Machine-learning estimates, not calculations

{"formula": "HfZrO4", "sg": "Pc, #7", "case": "defect pair of a substitutional Ga impurity at the Hf site and a substitutional Sc impurity at the Hf site, an ordered alloy", "xc": "estimated HSE", "binding energy Eb (positive if bound) for Fermi level at the host's own trapped hole's level [eV]": 0.73}
{"formula": "wurtzite GaN", "case": "defect pair of a substitutional Ge impurity at the Ga site and interstitial Be", "xc": "ML-HSE", "binding energy Eb (positive if bound) for Ge_{Ga}[+] + Be_{i}[2+] + 2 e⁻ → (Ge_{Ga}–Be_{i})[+] [eV]": 0}
{"formula": "monoclinic ZrO2", "case": "defect pair of a substitutional Ba impurity at the Zr site and a substitutional W impurity at the Zr site", "xc": "surrogate HSE", "binding energy Eb (positive if bound) for Ba_{Zr}[0] + W_{Zr}[2+] → (Ba_{Zr}–W_{Zr})[2+] [eV]": 0.26}
{"formula": "diamond (C)", "case": "defect pair of Nb on a lattice site and interstitial F", "xc": "estimated HSE", "binding energy Eb (positive if bound) for n-type limit, EF = Ec [eV]": 0.64}